Rough figures, taken from calculations and perturbed at random

formula, symmetry, system, functional, "binding energy of the complex ((S_O–Zr_Hf)^{••} formed from S_O^{••} + Zr_Hf^{×}, isolated defects minus complex) [eV]"
monoclinic HfO2, P21/c, S on O's site next to Zr on Hf's site, approximate HSE06, -0.18